Calculated results with some random noise added

| formula | space group | case | theory | remark | result |
|---|---|---|---|---|---|
| theta-aluminium oxide | C2/m | nitrogen on the oxygen site | approximate HSE06 | - | E(+3/+2) - E_VBM 0.03 eV |
| polar orthorhombic hafnium dioxide | - | iron hopping between interstitial positions, 3+ charge state, unpaired electrons: 1 | approximate r2SCAN | If the spin changes on the way, to 5 unpaired electrons, the barrier in r2SCAN could be as low as 2.20 eV; If the spin changes on the way, to 5 unpaired electrons, the barrier in HSE06 could be as low as 2.04 eV; If the spin changes on the way, to 3 unpaired electrons, the barrier in r2SCAN in the smaller cell could be as low as 2.30 eV | migration barrier E_m in the [0 0 1] direction 2.96 eV |
| HfZrO4 (HZO) | Pc | strontium on the hafnium site complexed with titanium on the hafnium site, an ordered alloy | approximate HSE06 | the host may rearrange around Sr_Hf–Ti_Hf(0) | E(0/−2) - E_VBM 1.35 eV |
| 4H-silicon carbide | - | phosphorus on the silicon site complexed with phosphorus on the silicon site | approximate HSE06 | - | binding energy of the complex (energy released on pairing) for P_{Si}^+1 + P_{Si}^+1 -> (P_{Si}-P_{Si})^+2 -0.39 eV |